Values estimated by a neural network

Compound; Space group; System; Functional; Remark; Result
SnInCN; P63mc; B on N's site; ML-HSE06; further charges may be stable; (0/-) level relative to the valence band maximum 0.73 eV
orthorhombic CsLiTe2As2S5; Imm2, orthorhombic; -; ML-r2SCAN+rVV10; -; m_e* 0.56 m_0
tetragonal Pt3Sb; P4/nmm, tetragonal; -; ML-r²SCAN; -; shear elastic modulus 36.6 GPa
rhombohedral Ca3MoO6; R3, rhombohedral; neutral V_Mo center, Mo-rich; ML-r²SCAN; -; defect formation enthalpy ΔH_f 15.04 eV